ML estimates for real and hypothetical materials

Formula & Symmetry & Method & Electron effective mass [m_e] \\
\hline
monoclinic AlSr₂SbO₅ & P2 & ML-r2SCAN & 0.92 \\
rhombohedral MgK₂SiS₄ & R3 & ML-r2SCAN+rVV10 & 0.52 \\
monoclinic LaMnF₅ (lanthanum manganese fluoride) & C2/c & ML-r2SCAN+U & 11.4 \\
C8Ba6N4OS & P-1 & ML-r2SCAN+rVV10 & 1.38 \\